Estimated by a model fitted to DFT

SiC (F-43m), Lu migration by the vacancy mechanism, 3C, on Si's site, paired with a vacancy of Si, charge -2 by ML-predicted HSE06 → migration barrier 4.14 eV